At the ML-r2SCAN meta-GGA level, melt-quenched amorphous Hf0.52Fe0.41Ti0.07 (remark: a learned potential made the glass) shows a formation energy of 0.04 eV/atom.
At the ML-r2SCAN meta-GGA level, the (201) facet of Al3 Si5 Sr2 (#6) shows a surface energy of 0.72 J/m2.
At the ML model of the study of adsorption in HSE06 (starting from r²SCAN's structures) level, the (102) facet of Ge2 Pd1 Rh1 Sr1 (#119) shows an adsorption energy of S by HSE06 of -1.46 eV.
According to ML-r2SCAN meta-GGA, Ba2(PO4)I (P21/c) has a static permittivity of 9.2.
According to ML-HSE06 hybrid DFT, As on Si's site in ZnSiN2 (Pna21) (remark: further charges may be stable) has a transition level above valence band (+1/0) of 3.99 eV.
At the ML-r²SCAN+rVV10 level, R3m KNO3(11-20) on Cmcm CrB(010) (remark: this method failed a lab check) shows a work of separation of 2.52 J/m².
According to ML-r²SCAN+rVV10, Cl3 Li1 Sn1 (#161) has a mean electron mass of 1.11 m_e.
According to ML-HSE06+D3, ordered MgTe0.75S0.25 (#25) has an estimated band gap of 2.74 eV.
At the ML model of a dielectric-dependent hybrid + spin-orbit coupling level, Sr0.5Pb0.5TiO3/KNb0.5Sb0.5O3 on SrTiO3(001) (remark: this method failed a lab check) shows a hole barrier from the first layer into the second of 1.58 eV.
At the ML-r2SCAN meta-GGA level, the (0001) facet of Au11 Ir1 Ni14 Pd18 (#166) shows an adsorption energy of NH3 by r2SCAN of -0.90 eV.
According to ML-DD-RSH-CAM with spin-orbit coupling, S5 Se1 W3 (#150) has an estimated band gap of 1.40 eV.
According to ML-r²SCAN+D3, glassy Te0.45Si0.22S0.17Sb0.16 (remark: a learned potential made the glass) has an estimated gap without tail states of 1.52 eV.
At the ML-r2SCAN meta-GGA level, Ag4 P1 Si3 Sr2 (#115) shows a bulk modulus of 76 GPa.
At the ML-r2SCAN meta-GGA level, Ti12In3Sn (Pmmm) shows a bulk modulus of 107 GPa.
According to ML-r²SCAN on a learned potential's paths, Ba migration by the vacancy mechanism in YTi2Ba4 (I4/mmm) (path: the easiest) has a migration barrier of 0.36 eV.
According to ML-r²SCAN+rVV10, a film of CoAl(110) on Mg-terminated aluminium diboride-type MgB2(0001) (remark: this method failed a lab check) has a work of separation of 2.95 J/m².
At the ML-r2SCAN meta-GGA level, B1 Ir2 Ru1 Sc1 (#123) shows an energy of formation of -0.67 eV/atom.
According to ML-r²SCAN+rVV10, Dy1 Li1 O2 (#166) (remark: 4f levels left out) has an estimated band gap of 4.82 eV.
At the ML-r2SCAN meta-GGA level, BiTi on amorphous HfSiO4 (remark: a learned potential made the glass) shows a unrelaxed work of separation of 0.38 J/m².
According to ML-r2SCAN meta-GGA, MoPt5Si (P4/mmm) has an energy of formation of -0.43 eV/atom.
At the ML-r2SCAN meta-GGA level, Al3 Ir8 La2 Ta1 Ti4 (#139) shows a plasma frequency of 2.88 eV.
At the ML-r²SCAN+rVV10 with HSE06 band edges level, a TiIr3(110) (Pm-3m)/Nd2O3(0001) (P-3m1) Schottky contact (remark: this method failed a lab check; 4f levels left out) shows an electron barrier of 2.16 eV.
At the ML-r²SCAN+rVV10 level, BaSrCaTe3 (Pnma) (remark: without LO-TO splitting) shows a top optical phonon of 192 cm-1.
According to ML-r2SCAN meta-GGA, Pt6 Si5 Sr1 (#157) has a bulk modulus of 139 GPa.